compound & space group & functional & static dielectric constant κ \\
\hline
CsNaPtF$_{6}$ & P312 & ML-r²SCAN and HSE06 & 4.50 \\
Ba$_{2}$(SO$_{4}$)$_{2}$·H$_{2}$O & P2$_{1}$ & ML-r2SCAN meta-GGA & 7.7 \\
MgScInS$_{4}$ & P$\bar{4}$m2 & ML-r²SCAN+rVV10 and HSE06 & 11.0 \\
Ca$_{6}$GeO$_{8}$ & Fm$\bar{3}$m & ML-r2SCAN meta-GGA & 11.3 \\
DyBi$_{2}$O$_{4}$Br & P4/mmm & ML-r2SCAN meta-GGA & 23.7 \\
Ba2SiAg4SnSe4S4 & P-1 & ML-r2SCAN meta-GGA & 13.2 \\
YHf$_{2}$VO$_{8}$ & I$\bar{4}$2m & ML-r2SCAN meta-GGA & 23.5 \\
SrMnF$_{5}$ & C2/c & ML-r²SCAN+U and HSE06 & 5.98 \\
Sr9Mg3Ir2RuO18 & R-3c & ML-r2SCAN meta-GGA & 15.1 \\
SrBSN & P2$_{1}$/c & ML-r2SCAN meta-GGA & 9.3 \\
Cu3POSe3 & Cm & ML-r2SCAN meta-GGA & 12.1 \\
NH$_{4}$LuPS$_{4}$·H$_{2}$S & Pc & ML-r²SCAN+U+rVV10 and HSE06 & 7.2 \\
HgCrO4 & P21/c & ML-HSE06 hybrid DFT & 9.7 \\
Sc$_{2}$Mo$_{2}$O$_{9}$ & P$\bar{1}$ & ML-r²SCANh & 14.5 \\
Ca$_{3}$MoN$_{4}$ & Pmn2$_{1}$ & ML-r2SCAN meta-GGA & 10.8 \\
Fr$_{2}$Ca$_{3}$Pd$_{3}$Se$_{4}$O$_{3}$ & Fm$\bar{3}$m & ML-r²SCAN and r²SCAN+rVV10 & 14.1 \\
GaInSb2 & P-4m2 & ML-HSEsol & 16.3 \\
Sr$_{3}$Si$_{15}$Ge$_{10}$S$_{44}$ & C2/m & ML-r²SCAN and HSE06 & 9.5 \\
BaMn(AsO$_{4}$)$_{2}$ & C2/m & ML-r²SCAN+U, with HSE06's ε∞ & 12.5 \\
NaPr2OsO6 & P21/c & ML-r²SCAN+U and HSE06 & 16.7 \\
CrVO$_{2}$Cl$_{2}$ & Pmm2 & ML-PBEsol+U & 8.3 \\
Ac$_{2}$Ni$_{2}$O$_{5}$ & P4$_{2}$/m & ML-r²SCAN+U & 15.9 \\
Na$_{2}$TiO$_{3}$ & P$\bar{1}$ & ML-r2SCAN meta-GGA & 8.5 \\
monoclinic RuCrCa2O6 & C2/m & ML-r²SCAN and HSE06 & 23.5 \\
LaScN2 & P3121 & ML-HSE06 hybrid DFT & 23.3 \\
P$_{2}$SO$_{6}$ & P2$_{1}$2$_{1}$2 & ML-r²SCAN and r²SCAN+rVV10 & 5.17 \\
CuGaGeTe4 & I-4 & ML-r²SCAN and r²SCAN+rVV10 & 15.1 \\
CsTaS$_{5}$ & P2$_{1}$/c & ML-r²SCANh & 8.3 \\
Ga$_{6}$Ni$_{5}$O$_{15}$ & R32 & ML-r²SCAN+U and HSE06 & 12.4 \\
MnBe$_{14}$ZnGe$_{2}$N$_{14}$ & Pca2$_{1}$ & ML-r²SCAN and HSE06 & 11.9 \\
BaP$_{4}$Se$_{2}$ & Pnma & ML-r²SCAN and r²SCAN+rVV10 & 11.5 \\
HoRh$_{3}$O$_{6}$ & C2/m & ML-HSE06+D3 & 11.7 \\